Estimates, from a fitted model

# ML-estimated bulk modulus K [gigapascals]; ML-estimated atomic volume [Å³]; ML-estimated rigidity modulus [gigapascals]; ML-estimated melting point [kelvins]
KCl$_{3}$ (potassium trichloride) | 11.1 28.1 5.3 401
HgGa$_{2}$As$_{2}$O$_{9}$ | 62 13.84 25.0 1102
TbK$_{3}$As$_{2}$ | 23.7 33.4 11.3 1213
Fe$_{1.13}$Mg$_{0.87}$SiO$_{4}$ | 145 10.35 68 1669
Cu$_{0.4}$Fe$_{0.6}$O | 149 11.20 45.3 1506
In$_{0.7}$Si$_{0.3}$ | 53 24.4 19.4 573
HgNb$_{3}$Mg$_{6}$ | 80 19.88 45.5 1215
Sc12C5Si (C2/m) | 92 18.00 45.3 1933
OsCo$_{3}$Ga$_{3}$Sm$_{3}$O$_{13}$ | 157 11.98 59 1726
zircon-type titanium orthosilicate | 218 9.97 108 1796
Rb2SeBr6 | 16.1 32.4 7.7 875
VYBa$_{2}$O$_{6}$ | 112 15.34 63 2276
HfMoN$_{1.95}$S$_{0.05}$ (Pnma, #62) | 296 11.02 157 2512
Er$_{9}$I$_{11}$ | 27.9 33.7 15.5 1312
BaGe4N7Yb | 146 13.26 82 2038
LaIrMg | 78 22.4 29.7 1345